Estimates, from a fitted model

# ML-estimated band gap E_g [electronvolts]; ML-estimated Debye temperature [K]; ML-estimated formation enthalpy [eV per atom]; ML-estimated high-frequency relative permittivity
BaBi2Te2S2 is 0.61, 170, -0.8, 13.6
CoLu2O6Sc [P21/c] is 2.35, 450, -3.3, 4.61
SrAg2PbSe4 is 0.87, 160, -0.70, 9.6
ZnRh2Se4 [Fd-3m] is 1.01, 260, -0.58, 11.2
CsSn0.35Ge0.65Br3 is 2.16, 140, -1.3, 5.1
Lu0.75Y0.25I3 is 3.68, 120, -1.5, 4.21
K2RbYI3.6Cl2.4 is 4.38, 130, -2.0, 2.97
Tl0.25Li0.75SbSe2 is 1.06, 190, -0.58, 11.6
Eu2Cs2NaBiCl10 is 2.39, 160, -2.2, 2.87
Sr2Zn0.09Ni0.91TeO6 [C2/m] is 3.89, 390, -2.3, 3.77
KNdCuS3 is 1.93, 260, -1.6, 5.7
HfBi2Te5 is 0.30, 160, -0.45, 25.3
Fe4MgMn2O10Sn is 1.66, 510, -2.0, 4.69
cesium metaphosphate (CsPO3) is 7.29, 230, -2.6, 2.34
Rb3SBr0.67I0.33 [Pm-3m] is 3.14, 150, -1.5, 2.86
Dy2.1Ag0.9Al0.5SiS7 is 2.61, 290, -1.5, 6.1
PdWO4 [P2/c] is 1.74, 330, -1.7, 6.0
CsSr2Ta3S10 is 1.45, 220, -1.5, 6.9
KTi0.61Mo1.39O6 is 3.15, 310, -2.3, 3.69
Mg0.736Mn0.184Ga2O4 is 4.34, 590, -2.5, 3.39
K2Si8O17 [Pnma] is 7.76, 600, -3.1, 2.40
BaHf0.49Ti0.51O3 is 3.32, 480, -3.6, 4.76
Ag3NbS1.4O2.6 is 2.22, 190, -1.1, 5.1
Tl2ZrV2S6 [R32] is 0.72, 240, -1.1, 9.2